Properties predicted by machine learning for materials that may not exist (not calculations):

ML-r²SCAN with hybrid band edges run on Ba0.6Zr0.4O1.02N0.25/gallium nitride (remark: a learned potential made the glass; this method failed a lab check) finished: conduction band offset (Ba0.6Zr0.4O1.02N0.25 minus GaN) = 1.1 eV